Estimates for ideal, clean interfaces

We ran surrogate r2SCAN+rVV10 on CuPd(110) on Al-ended AlB2(0001) (aluminium diboride structure) (remark: this method has passed no lab check, and failed one on pairs that react) and found that its work of interfacial separation per unit area is 4.13 J m⁻².
We ran surrogate r2SCAN+rVV10 on Pm-3m RuAl(111) on R-3m Bi2Te2Se(0001) (remark: this method failed a lab check: work of separation) and found that its interface separation energy is 2.52 J m⁻².
When tetragonal HfO$_{2}$(100) covered by YGe(001) is calculated with surrogate r2SCAN+rVV10 (remark: this method failed a lab check: work of separation), the interface separation energy is 1.8 J m⁻².
When NbRu(101) covered by Pt$_{2}$Ge(10-10) is calculated with surrogate r2SCAN+rVV10, the interface separation energy is 4.25 J m⁻².
We ran surrogate r2SCAN+rVV10 on Fe(111) covered by TiAlN$_{2}$(001) [rock salt (100)] and found that its interface separation energy is 3.2 J m⁻².
When Hf$_{2}$S(0001) covered by Pt$_{2}$Si$_{3}$(0001) is calculated with surrogate r2SCAN+rVV10, the interface separation energy is 3.99 J m⁻².
When AlP(110) covered by LaCuO$_{3}$(11-20) is calculated with surrogate r2SCAN+rVV10 (remark: this method failed a lab check: work of separation), the interface separation energy is 3.2 J m⁻².
We ran surrogate r2SCAN+rVV10 on TmAu(111) covered by PdCoO$_{2}$(01-12) and found that its interface separation energy is 3.13 J m⁻².
We ran surrogate r2SCAN+rVV10 on Pm-3m NbIr3(100) on Fd-3m Ge(110) (remark: this method failed a lab check: work of separation) and found that its interface separation energy is 4.21 J m⁻².
We ran surrogate r2SCAN+rVV10 on BeO(11-20) covered by ScB$_{2}$(0001) (remark: this method failed a lab check: work of separation) and found that its interface separation energy is 1.19 J m⁻².
We ran surrogate r2SCAN+rVV10 on SrZnO$_{2}$(001) covered by MoP(0001) (remark: this method failed a lab check: work of separation) and found that its interface separation energy is 2.64 J m⁻².
We ran surrogate r2SCAN+rVV10 on Ni(111) on CaWO4(001) (scheelite structure) (remark: this method failed a lab check: a work of adhesion's change between two substrates) and found that its work of interfacial separation per unit area is 0.92 J m⁻².